Estimated by a model fitted to DFT

| compound | space group | case | functional | remark | result |
|---|---|---|---|---|---|
| Al2O3 | R-3c | Mo(i) in the +6 charge state, corundum | ML-predicted r2SCAN | - | migration barrier 4.86 eV |
| GeO2 | - | Se_O with a neighbouring V_O in the 0 charge state, rutile | ML-HSE06 | - | migration energy 3.91 eV |
| hexagonal La2O3 | - | Y occupying one La site directly beside the Be_i defect | estimated HSE06 | - | energy released by the reaction Y_La(0) + Be_i(0) → Y_La–Be_i(0) 0.18 eV |
| zinc-blende GaAs | - | W interstitial in charge state +2 | ML-estimated r2SCAN | - | activation energy for migration 1.26 eV |
| LiTaO3 | - | diffusing H interstitials, q = -1, rhombohedral | ML-estimated r2SCAN | - | rate-limiting migration barrier 0.74 eV |
| silicon | - | Sc on Si's site next to Sn on Si's site | estimated HSE06 | - | E_B (neutral) 0.25 eV |
| C | Fd-3m | Co_i-O_i complex | ML-estimated HSE06 | - | E_B (neutral) 1.6 eV |
| monoclinic HfO2 | - | Ba in place of one Hf atom paired with Sr in place of one Hf atom | ML-estimated HSE06 | - | binding energy (attraction positive) for Ba_Hf(0) + Sr_Hf(0) → Ba_Hf–Sr_Hf(0) 1.71 eV |
| tetragonal SrTiO3 | - | single Si atom replacing Sr and substitutional N on the O site side by side | ML-HSE06 | - | pair binding energy at total charge -1 0.28 eV |
| 4H-SiC | - | O at a site normally held by C as a nearest neighbour of the Lu-on-Si substitution | ML-HSE06 | - | Fermi-level-dependent binding energy at mid-gap 2.67 eV |
| monoclinic ZrO2 | - | Sn on the Zr sublattice and one Ge atom in place of a host Zr atom on neighbouring sites | estimated HSE06 | shallow levels aren't counted | position of the -2/-4 level above the VBM 4.46 eV |
| TiO2 | P42/mnm | diffusing Re interstitials with charge +3, rutile | ML-r2SCAN | - | migration barrier 1.97 eV |